{"formula": "HfTiSbAs", "sg": "P6_3mc, hexagonal", "xc": "ML-r²SCAN", "bulk modulus [GPa]": 115}
{"formula": "SrGaS3", "sg": "C2, monoclinic", "xc": "ML-r²SCAN+rVV10", "bulk modulus [GPa]": 36.9}
{"formula": "(NH4)3Pb3BiTe4F4", "sg": "R3m, rhombohedral", "xc": "ML-r²SCAN", "bulk modulus [GPa]": 25.9}
{"formula": "PdRuTe4", "sg": "P2_1/c, monoclinic", "xc": "ML-r²SCAN+rVV10", "bulk modulus [GPa]": 96}
{"formula": "Mn2V15NiRu", "sg": "I-4m2, tetragonal", "xc": "ML-r²SCAN", "bulk modulus [GPa]": 182}
{"formula": "Sr3Al7Zn6Cu2", "sg": "Cmmm, orthorhombic", "xc": "ML-r²SCAN", "bulk modulus [GPa]": 68}
{"formula": "NaSr2CuZr2O6", "sg": "C2/m, monoclinic", "xc": "ML-r²SCAN", "bulk modulus [GPa]": 107}
{"formula": "YPd4Ag", "sg": "F-43m, cubic", "xc": "ML-r²SCAN", "bulk modulus [GPa]": 142}
{"formula": "Zr4BeSn", "sg": "C2/m, monoclinic", "xc": "ML-r²SCAN", "bulk modulus [GPa]": 103}
{"formula": "LaHg2Bi", "sg": "Fm-3m", "xc": "ML-r²SCAN", "bulk modulus [GPa]": 54}
{"formula": "K3LiBe2H8", "sg": "Pnnm, orthorhombic", "xc": "ML-r²SCAN", "bulk modulus [GPa]": 20.3}
{"formula": "Tl2TiN2", "sg": "P-1", "xc": "ML-r²SCAN+rVV10", "bulk modulus [GPa]": 37.9}